Output of a DFT surrogate for known or invented materials:

When AuSr in contact with amorphous HfO2 is calculated with ML-DFT (r2SCAN) (remark: a learned potential made the glass), the unrelaxed work of separation is 2.04 J/m².
When W3Hf in contact with amorphous SiO2 is calculated with ML-DFT (r2SCAN) (remark: a learned potential made the glass), the unrelaxed work of separation is 2.54 J/m².
We ran ML-DFT (r2SCAN) on HfNi on amorphous HfSiO4 with 4.5 O/nm² between them (remark: a learned potential made the glass) and found that its unrelaxed work of separation is 2.64 J/m².
We ran ML-DFT (r2SCAN) on PtTl on amorphous HfO2 (remark: a learned potential made the glass) and found that its unrelaxed work of separation is 0.38 J/m².
We ran ML-DFT (r2SCAN) on largely disordered BeZr in contact with amorphous ZrO2 (remark: a learned potential made the glass) and found that its unrelaxed work of separation is 4.33 J/m².
We ran ML-DFT (r2SCAN) on Sb3Pt in contact with amorphous Al2O3 (remark: a learned potential made the glass) and found that its unrelaxed work of separation is 0.20 J/m².
We ran ML-DFT (r2SCAN) on Bi3Tl in contact with amorphous Al2O3 (remark: a learned potential made the glass) and found that its unrelaxed work of separation is 0.26 J/m².
When PdSb in contact with amorphous HfO2 is calculated with ML-DFT (r2SCAN) (remark: a learned potential made the glass), the unrelaxed work of separation is 0.22 J/m².